Formula; Functional; Remark; Result
InSb–a-GaScO3 interface; ML-r²SCAN with hybrid band edges; "a learned potential made the glass; this method failed a lab check"; conduction band discontinuity ΔE_c (positive if higher in GaScO3) 2.37 eV
amorphous Si0.6Zr0.4O1.71N0.19 on Ge; ML-r²SCAN with hybrid band edges; "a learned potential made the glass; this method failed a lab check"; conduction band discontinuity ΔE_c (positive if higher in Si0.6Zr0.4O1.71N0.19) 2.99 eV
amorphous Ga0.6Ta0.4O1.9 on 4H-SiC; ML-r²SCAN with hybrid band edges; "a learned potential made the glass; this method failed a lab check"; conduction band discontinuity ΔE_c (positive if higher in Ga0.6Ta0.4O1.9) 0.30 eV
amorphous Ta0.6Er0.4O2.1 on InGaAs2; ML-r²SCAN with hybrid band edges; "a learned potential made the glass; this method failed a lab check; 4f levels left out"; conduction band discontinuity ΔE_c (positive if higher in Ta0.6Er0.4O2.1) 2.43 eV
GaAs–a-Sc0.9Ca0.1O1.45 interface; ML-r²SCAN with hybrid band edges; "a learned potential made the glass; this method failed a lab check"; conduction band discontinuity ΔE_c (positive if higher in Sc0.9Ca0.1O1.45) 2.00 eV
Si–a-Ta0.9Tb0.1O1.75N0.44 interface; ML-r²SCAN with hybrid band edges; "a learned potential made the glass; this method failed a lab check; 4f levels left out"; conduction band discontinuity ΔE_c (positive if higher in Ta0.9Tb0.1O1.75N0.44) 0.41 eV
Ga2AsP–a-Ti0.7La0.3O1.59N0.18 interface; ML-r²SCAN with hybrid band edges; "a learned potential made the glass; this method failed a lab check"; conduction band discontinuity ΔE_c (positive if higher in Ti0.7La0.3O1.59N0.18) 0.50 eV
single-layer MoS2–a-Si0.8Ge0.2O2 interface; ML-r²SCAN with hybrid band edges; "a learned potential made the glass; this method failed a lab check"; conduction band discontinuity ΔE_c (positive if higher in Si0.8Ge0.2O2) 2.55 eV
amorphous Al0.8La0.2O0.91N0.39 on Si3Ge; ML-r²SCAN with hybrid band edges; "a learned potential made the glass; this method failed a lab check"; conduction band discontinuity ΔE_c (positive if higher in Al0.8La0.2O0.91N0.39) 1.65 eV
Ge–a-Sc2Se3 interface; ML-r²SCAN with hybrid band edges; "a learned potential made the glass; this method failed a lab check"; conduction band discontinuity ΔE_c (positive if higher in Sc2Se3) 1.52 eV
4H-SiC–a-La2Sn2O7 interface; ML-r²SCAN with hybrid band edges; "a learned potential made the glass; this method failed a lab check"; conduction band discontinuity ΔE_c (positive if higher in La2Sn2O7) -0.93 eV
GaSb–a-Hf0.8Si0.2O1.45N0.36 interface; ML-r²SCAN with hybrid band edges; "a learned potential made the glass; this method failed a lab check"; conduction band discontinuity ΔE_c (positive if higher in Hf0.8Si0.2O1.45N0.36) 2.14 eV
amorphous Al0.6P0.4O1.16N0.5 on GaN; ML-r²SCAN with hybrid band edges; "a learned potential made the glass; this method failed a lab check"; conduction band discontinuity ΔE_c (positive if higher in Al0.6P0.4O1.16N0.5) 3.19 eV
amorphous Dy0.9Al0.1O1.5 on GaN; ML-r²SCAN with hybrid band edges; "a learned potential made the glass; this method failed a lab check; 4f levels left out"; conduction band discontinuity ΔE_c (positive if higher in Dy0.9Al0.1O1.5) 1.39 eV
amorphous Mg0.6Hf0.4O1.4 on monolayer WS2; ML-r²SCAN with hybrid band edges; "a learned potential made the glass; this method failed a lab check"; conduction band discontinuity ΔE_c (positive if higher in Mg0.6Hf0.4O1.4) 2.64 eV
GaN–a-InLaO3 interface; ML-r²SCAN with hybrid band edges; "a learned potential made the glass; this method failed a lab check"; conduction band discontinuity ΔE_c (positive if higher in InLaO3) -0.19 eV